Estimates, from a fitted model

# ML-estimated stiffness coefficient C12 [GPa]; ML-estimated formation enthalpy [eV/atom]; ML-estimated melting temperature T_m [K]; ML-estimated volume per atom [Å^3]
Mo$_3$Yb$_{5.9}$Si$_{1.1}$: 28.5 -0.20 1160 25
LaNiSnPt: 89 -0.78 1564 20
CrCoRu: 163 0.00 1635 12.3
Ti(WO$_4$)$_2$: 74 -2.46 1591 16.6
germanium carbide: 114 0.12 2030 11.9
VF: 54 -2.04 1507 12.0
V$_{2.83}$Mo$_{0.17}$Si: 140 -0.46 2194 13.3
Ba$_6$TiSiGe$_3$: 18.8 -0.57 1264 34